Machine-learning estimates, not calculations

Crystal & Symmetry & Case & Functional & Remark & Result \\
\hline
baddeleyite-type HfO2 & - & first-neighbour pair formed by one Li atom in place of a host Hf atom and the Sn-on-Hf substitution & ML-predicted HSE06 & shallow levels aren't counted & ε(0/-1) above the valence band maximum 1.1 eV \\
wurtzite GaN & P63mc & O substituting for N with W substituting for Ga as its nearest neighbour & surrogate HSE06 & - & binding energy, neutral complex from neutral partners 0.61 eV \\
β-Si3N4 & - & Ta substituting for Si beside substitutional In on the Si sublattice & surrogate HSE06 & shallow levels aren't counted & depth of the -1/-2 level below the CBM 0.77 eV \\
InGaZnO4 & P2/m & hafnium substituting for zinc paired with tungsten substituting for zinc, an ordered alloy & ML-HSE06 & shallow levels aren't counted & (+5/+4) level measured from the valence band maximum 1.57 eV \\
diamond cubic Si & Fd-3m & S on Si's site next to interstitial Cr & surrogate HSE06 & shallow levels aren't counted & +2/+1 thermodynamic level (from VBM) 0.1 eV \\
monoclinic ZrO2 & - & Y at a site normally held by Zr immediately neighbouring the Zr monovacancy & estimated HSE06 & - & binding energy (positive if they attract) (Y_Zr(-1) + v_Zr(-2) → Y_Zr–v_Zr(-3)) 0.07 eV \\
Cu2O & Pn-3m & Ga_O-Te_O pair & ML-HSE06 & shallow levels aren't counted & +1/-1 thermodynamic level below the CBM 0.89 eV \\
bulk 2H-MoS2 & - & Br on S's site next to Cl on S's site & ML-estimated HSE06 & - & energy released by the reaction Br_S(+1) + Cl_S(0) → Br_S–Cl_S(+1) 0.03 eV \\
SiGe, ordered as zinc blende (the real alloy is random) & - & first-neighbour pair formed by an extra Mn atom between lattice sites and one P atom in place of a host Ge atom & estimated HSE06 & - & binding energy (positive if they attract) (P_Ge(+1) + Mn_i(+1) → P_Ge–Mn_i(+2)) -0.21 eV \\
monoclinic Ga2O3 & - & Li_Ga-P_Ga pair & ML-HSE06 & - & binding energy (positive if they attract) (Li_Ga(-1) + P_Ga(+2) → Li_Ga–P_Ga(+1)) 1.36 eV \\
alpha-Al2O3 & R-3c & N_O-Te_O complex & ML-HSE06 & - & binding energy (attraction positive) for N_O(0) + Te_O(+1) → N_O–Te_O(+1) 1.62 eV \\
zinc-blende InP & - & Y on In's site next to Zn on In's site & ML-estimated HSE06 & - & binding energy when E_F lies at the conduction band's bottom 0.02 eV \\